All values below are estimates from a machine-learned model of what the named method would give, not calculations or measurements. Some random noise has been added.

For a single cobalt interstitial at the interface between Hf4CuSi4 and Si (001) (remark: an idealized interface), the interface segregation energy (lowest-energy interface site minus semiconductor bulk site) expected from ML-r²SCAN is -2.57 eV.
With the ML-r²SCAN functional, the interface segregation energy (lowest-energy interface site minus semiconductor bulk site) for magnesium substituting for Ge at the interface between Na and Ge (110) (remark: an idealized interface) works out to about -1.46 eV.
For the best-site segregation energy (interface minus semiconductor interior) for the AlO1.29N0.14/Si (001) heterointerface hosting a single nickel interstitial (remark: an idealized interface; a learned potential made the glass), the ML-r²SCAN value is about -0.02 eV.
Estimated segregation energy (energy change on moving the dopant from inside the semiconductor to its most stable interface site) for interstitial hydrogen at the interface of CaGe on Si (110) (remark: an idealized interface) (ML-r²SCAN): -1.7 eV.
Our ML-r²SCAN estimate of the interfacial dopant segregation energy for an interstitial niobium atom at the interface between Ca5Ge3 and Si (110) (remark: an idealized interface) is -1.1 eV.
For the N_Ge substitutional defect at the interface of Ge (001) with an overlayer of Ni2Si (remark: an idealized interface), ML-r²SCAN gives the segregation energy per atom (most stable interface position minus a position inside the semiconductor) as about -1.2 eV.
The entry for one nickel atom in an interstitial position at the plane of contact between AlLaO3 and Ge (001) (remark: an idealized interface; a learned potential made the glass) records the ML-r²SCAN segregation energy (energy change on moving the dopant from inside the semiconductor to its most stable interface site) as about -1.0 eV.
Entry for the TiAl3/Si (001) heterointerface hosting the Al_i defect (remark: an idealized interface): ML-r²SCAN interface segregation energy (lowest-energy interface site minus semiconductor bulk site) = -1.7 eV.
Estimated bulk-to-interface segregation energy for interstitial nitrogen at the interface of Si (111) with an overlayer of ErBi (remark: an idealized interface) (ML-r²SCAN): -3.51 eV.
For a system consisting of one chlorine atom in an interstitial position placed at the Nb3Ge-on-Si (111) interface (remark: an idealized interface), the ML-r²SCAN bulk-to-interface segregation energy is -2.5 eV.
Result for magnesium at a site normally held by Si at the Si (110) face beneath a layer of IrGa (relaxed from COD 1523837) (remark: an idealized interface), ML-r²SCAN level, interface segregation energy: -4.1 eV.
Going by ML-r²SCAN, the segregation energy per dopant atom for the Sc0.9Al0.1O1.5/Si (001) interface with indium at a site normally held by Si (remark: an idealized interface; a learned potential made the glass) should be about -0.3 eV.
ML-r²SCAN predicts the best-site segregation energy (interface minus semiconductor interior) for the LaGa2/Ge (001) heterointerface hosting interstitial iron (remark: an idealized interface) to be -2.1 eV.
Next is the selenium-on-Ge substitution at the ScCu2Ga/Ge (001) interface (remark: an idealized interface), where ML-r²SCAN puts the best-site segregation energy (interface minus semiconductor interior) at -3.40 eV.
[ML-r²SCAN] The segregation energy (dopant energy at the best interface site minus that inside the semiconductor) for the vanadium interstitial at the SiGe (110) face beneath a layer of C49-TiSi2 (remark: an idealized interface) is -2.3 eV.
